Estimates, from a fitted model

Columns: ML-estimated thermal conductivity [W/(m K)]; ML-estimated mean atomic volume [Å³]; ML-estimated enthalpy of formation from the elements [eV/atom]; ML-estimated melting point [K]
Al₃In₄Sb₇, 5.3 31.5 -0.21 930
Bi₃Al₅O₁₂ (space group Ia-3d, no. 230), 5.3 11.93 -2.59 1700
Er₀.₂₅Y₀.₇₅HO₂, 2.8 11.01 -2.91 1600
K₂BaMoWS₆, 1.4 25.3 -1.28 1200
Sb0.25As0.75, 3.8 23.6 -0.03 890
CuBiSI₀.₀₈Cl₁.₉₂, 0.77 22.4 -0.69 800
LiRbCl₂, 1.3 26.7 -2.19 810
CrAsSe₃, 2.0 22.0 -0.43 1000
LaNi₄P₁₂, 7.9 15.03 -0.53 1400
Al₄LuO₁₀Sb, 3.1 10.20 -3.15 2000
Sc₂Ge₂O₇, 7.2 12.13 -2.87 1900
Ga₂P₂Ta, 16 17.64 -0.54 1300
LaAlSe₂, 3.0 25.3 -1.63 1600
Ga₀.₉₈₆₆Ta₀.₂₉₃₄Nb₀.₇Cr₀.₀₁₄S₀.₀₀₆O₄, 2.2 11.42 -2.66 1700
CoNiAs, 10 12.13 -0.28 1200
Ti₂H₄Ag₂As₂O₉F₂, 0.8 11.66 -1.71 760